Note: every value here is a machine-learned estimate of the named method's result; none was calculated or measured. Some random noise has been added.

Question: For the P-Zr pair (P_Ge–Zr_i) in zinc-blende SiGe (F-43m, compositionally ordered alloy), what is the E_b (energy cost of separating the pair) for neutral pair from neutral constituents in estimated HSE06 hybrid DFT? Answer: 0.3 eV.
Estimated stepwise interstitial binding energy for an extra C atom between lattice sites held at the dopant-decorated vacancy Al3V in diamond-cubic Ge (Fd-3m) (remark: all defects neutral) (estimated HSE06 hybrid DFT): 5.9 eV.
The estimated HSE06 hybrid DFT result for the attachment energy (one extra neutral interstitial joining a neutral cluster, positive if bound) of the defect in Ge made by adding an extra Ru atom between lattice sites to a vacant site bordered by three Be in substitutional positions is 1.9 eV.
The table lists the estimated HSE06 hybrid DFT overall binding energy for a vacancy decorated with two Zn and one Al on adjacent substitutional sites in germanium (Ge) (remark: all defects neutral) as 2.5 eV.
Estimated HSE06 hybrid DFT | Ca on Ge's site next to Hf on Ge's site in diamond-cubic Ge (Fd-3m) | pair binding energy (isolated defects minus complex) for neutral pair from neutral constituents | 2.14 eV
Q: What is the estimated HSE06 hybrid DFT pairing energy (energy cost of separating the pair) for neutral pair from neutral constituents for Au on Ge's site next to interstitial C in diamond-cubic Ge (Fd-3m)? A: 0.95 eV.
The estimated HSE06 hybrid DFT data give the binding energy (positive if they attract) (between neutral defects) for Si-site Li next to a Ru interstitial defect in zinc-blende SiGe (an ordered alloy) as 2.9 eV.
